Surrogate-model predictions

CoAl(110) [Pm-3m] deposited on Ag3PO4(110) [P-43n] was studied in estimated r2SCAN+rVV10 (remark: this method failed a lab check: work of separation), where its work of separation equals 2.14 J/m².